Output of a DFT surrogate

Within ML-r²SCAN, a Co4VCeGeN4(0001) slab (space group No. 164) is found to have an adsorption energy of O by r2SCAN of -0.2 eV.